Estimated by a model fitted to DFT

1. Zr2Se(100) grown on PdTe2(0001): estimated r2SCAN+rVV10 work of separation (WoS) 1.5 J/m2
2. Ni3P(101) grown on Ti(0001): estimated r2SCAN+rVV10 work of separation (WoS) 4.83 J/m2
3. ScSb(100) grown on SrF2(110): estimated r2SCAN+rVV10 (remark: this method failed a lab check: work of separation) work of separation (WoS) 0.53 J/m2
4. R-3m HgIn(11-20) on R-3m PtCoO2(0001): estimated r2SCAN+rVV10 work of separation (WoS) 3.24 J/m2
5. Pm-3m BaSnO3(110) on I-42d ZnSnP2(110): estimated r2SCAN+rVV10 work of separation (WoS) 1.38 J/m2
6. Mo(110) grown on LaAsTe(001): estimated r2SCAN+rVV10 (remark: this method failed a lab check: work of separation) work of separation (WoS) 1.88 J/m2
7. Al-terminated Ti2AlC(0001) (211 MAX type)/Ni(111) interface: estimated r2SCAN+rVV10 (remark: this method has passed no lab check, and failed one on pairs that react) interfacial cleavage energy 4.46 J/m2
8. Sr(0001) grown on GdVO4(100): estimated r2SCAN+rVV10 (remark: this method failed a lab check: work of separation) work of separation (WoS) 1.83 J/m2
9. ZnGa2O4(100) grown on ZnSe(100): estimated r2SCAN+rVV10 work of separation (WoS) 1.72 J/m2
10. WSi2(110) grown on Hf5Al3N(10-11): estimated r2SCAN+rVV10 work of separation (WoS) 3.3 J/m2
11. Ta2C(01−12) (anti-CdI2 type)/Pb(001) interface: estimated r2SCAN+rVV10 (remark: this method has passed no lab check, and failed one on pairs that react) interfacial cleavage energy 2.2 J/m2
12. Ca(111) grown on Cu3Au(111): estimated r2SCAN+rVV10 work of separation (WoS) 2.29 J/m2
13. V3Si(100) grown on TiH2(112): estimated r2SCAN+rVV10 work of separation (WoS) 3.97 J/m2
14. TaB2(0001) grown on FeAs2(001): estimated r2SCAN+rVV10 (remark: this method failed a lab check: work of separation) work of separation (WoS) 4.33 J/m2
15. R-3c Ni3C(01-12) on P-4m2 CdZnTe2(100) [zincblende (110)]: estimated r2SCAN+rVV10 (remark: this method failed a lab check: work of separation) work of separation (WoS) 1.83 J/m2
16. CoPt(100) grown on Ag2MoO4(110): estimated r2SCAN+rVV10 (remark: this method failed a lab check: work of separation) work of separation (WoS) 1.89 J/m2